Estimated by a model fitted to DFT

P4/mmm FePt(001) deposited on R-3m SmSI(0001); ML-r2SCAN+rVV10 (remark: this method failed a lab check: work of separation); ideal work of separation 0.9 J/m^2
R-3m NaScO2(10-14) deposited on C2/m MgV2O6(001); ML-r2SCAN+rVV10; ideal work of separation 1.1 J/m^2
I-42d ZnCN2(110) deposited on P63/mmc WS2(0001); ML-r2SCAN+rVV10; ideal work of separation 0.3 J/m^2
Pnma CoB(210) deposited on Cmc21 BaMgF4(010); ML-r2SCAN+rVV10 (remark: this method failed a lab check: work of separation); ideal work of separation 0.6 J/m^2